Crystal, Space group, Case, Functional, Remark, Result
ZnCuO2, "I41/amd, No. 141", -, ML-DFT (r2SCAN), -, energy by which FM order is favored over the best competing order -45 meV per magnetic atom
PtNiTi2Zr2Hf2, "R3m, No. 160", -, ML-DFT (r2SCAN), -, intensity reflection coefficient at 550 nm 58 %
WNbLa3O6S3(11-20) slab, "P63/m, No. 176", -, ML-DFT (r2SCAN), -, predicted electronic band gap of the surface 0.9 eV
Ir4NiCu, "R3, No. 146", -, ML-DFT (r2SCAN), -, F_vib including zero-point energy at 50 K 28 meV per atom
Ca5As2P, "I4/mcm, No. 140", -, ML-DFT (r2SCAN), -, atomic volume 26 A^3/atom
Be7MgS8, "F-43m, No. 216", Be antisite on the S site, ML-hybrid DFT (HSE06), further charges may be stable, trap depth Ec − Et (0/1-) 0.6 eV
ZrTiInN, C2/m, -, ML-DFT (r2SCAN), -, CIELAB lightness L* 79
BiTiHfAs, "P-6m2, No. 187", -, ML-DFT (r2SCAN), -, product of electrical resistivity ρ and carrier mean free path λ 41 ×10⁻¹⁶ Ω m²
In5Cr, "Cmmm, No. 65", -, ML-DFT (r2SCAN), -, "volume dependence of the magnetic moment, ∂ln m/∂ln V 0.6"
MgGeOF2, "C2/m, No. 12", -, ML-hybrid DFT (HSE06), -, electronic zero-frequency reflectivity R(0) 0.07
H2GeSeO6, "R3, No. 146", -, ML-r2SCAN shifted to the HSE06 gap, -, direct-transition absorption coefficient α(589 nm) 0 per μm
ZnFeRhLa2, "P21/m, No. 11", -, ML-DFT (r2SCAN), -, intensity reflection coefficient at 633 nm 54 %